Within ML-DFT-r2SCAN, LiAg$_2$AsSe$_4$ in No. 31 is found to have a hole effective mass of 0.86 m0.

Within ML-r²SCAN+rVV10, Cu6TiWS8 in F-43m is found to have a hole effective mass of 1.09 m0.

Within ML-DFT-r2SCAN, Cs8TaAu3Br3F31 in P2_1/m is found to have a hole effective mass of 34 m0.

Within ML-DFT-r2SCAN, ZrLa$_3$Rb$_3$O$_8$ in No. 166 is found to have a hole effective mass of 2.60 m0.